Rough figures, taken from calculations and perturbed at random

Task: estimate the approximate HSE06 result for the Zn–C complex (Zn$_\text{Al}$–C$_\text{Al}$) in corundum (Al$_{2}$O$_{3}$) (remark: C_Al–Zn_Al(-3) has rearranged away from the named sites; the host may rearrange around C_Al–Zn_Al(-3)).
Answer: trap level E$_{t}$ − E$_{v}$ (2-/3-) 6.32 eV